Estimated by a model fitted to DFT

At the ML-r2SCAN+rVV10 level, ErMg(110)/SrCaSn(100) (remark: this method failed a lab check: work of separation) shows a work of separation of 1.1 J m-2.